README: all listed values are machine-learned estimates of what the stated method would give and should not be cited as calculations or measurements. Some random noise has been added.

For reference, the ML-predicted HSE06 neutral-interstitial binding energy for the Ti interstitial attached to a vacant site bordered by four N in substitutional positions in Si is 0.47 eV.
In the ML-predicted HSE06 description of the Be-on-Si substitution directly beside the Ni-on-Si substitution in Si (Fd-3m), the binding energy (neutral pair relative to its separate neutral parts, positive if bound) is 0.5 eV.
Entry for the Ni interstitial at the Si(110) face beneath a layer of YPt2 (remark: an idealized interface): ML-predicted r2SCAN energy of segregation (dopant at the optimal interface site minus dopant in the semiconductor) = -1.22 eV.
Next is a cluster of two Ga and one Sb substituted next to a vacancy in germanium, where ML-predicted HSE06 puts the total neutral-cluster binding energy at 2.8 eV.
For reference, the ML-predicted r2SCAN interfacial dopant segregation energy for the TiNi2Ga/Si(001) interface with P substituting for Si (remark: an idealized interface) is -0.4 eV.
